## orthorhombic Mg3Pt3Al (Cmmm), (100) face
ML-r²SCAN results
vacuum work function: 4.08 eV

## orthorhombic LaAgSe2 (P212121)
ML-r²SCAN results
static dielectric constant: 18.1

## Be2CdZnS4 (I-42m), (110) surface
ML-r2SCAN+rVV10 results
surface energy per unit area: 0.67 J m-2

## monoclinic Li2FeTiO4 (P21)
ML-r2SCAN+U results
me*: 2.62 m_0

## fcc gold, dilute W impurity
ML-r²SCAN results
E_sol relative to the pure solute element: 2.44 eV

## C14H12BF2NO2 (Cc)
ML-HSE results
estimated energy gap: 3.17 eV

## rhombohedral ordered RbAl0.5Ga0.5O2 (R-3m)
ML-HSE results
estimated energy gap: 4.84 eV

## orthorhombic Ni5Pt6Zn (Amm2)
ML-r²SCAN results
modulus of rigidity: 83 GPa

## triclinic Ba3SrTe2O9 (P-1)
ML-r²SCAN results
formation energy from the elements: -2.33 eV/atom

## Zn0.25Cd0.75S0.3125Te0.6875/MgS1−xTex (x = 0.5625) on CdTe(001)
ML-HSE06 with spin–orbit coupling results
remark: this method failed a lab check
VBO (Zn0.25Cd0.75S0.3125Te0.6875 − MgS0.4375Te0.5625): 0.57 eV

## GaSb/AlAs1−xSbx (x = 0.3125) on Si(001)
ML-HSE06 with spin–orbit coupling results
remark: this method failed a lab check
CBO (AlAs0.6875Sb0.3125 − GaSb): -0.18 eV

## a-B0.53Si0.34Zr0.13O1.735
ML-r2SCAN+rVV10 results
remark: a learned potential made the glass
formation energy per atom (E_form): -2.82 eV/atom